Surrogate-model predictions

Q: What does estimated r2SCAN+rVV10 give for the tetragonal ZrAl3(001)/tetragonal ZnIn2Se4(100) interface (remark: this method failed a lab check: work of separation)?
A: The work of separation is 1.1 J/m2.

Q: What does estimated r2SCAN+rVV10 give for the orthorhombic Ti9Se2(010)/hexagonal YSi2(11-20) interface?
A: The work of separation is 1.9 J/m2.